Estimated by a model fitted to DFT

{"compound": "litharge-type SnO", "system": "complex of one C atom in place of a host O atom and an interstitial C atom at nearest-neighbour separation", "method": "ML-HSE06", "binding energy (positive if they attract) (C_O(0) + C_i(+2) → C_O–C_i(+2)) [eV]": 1.73}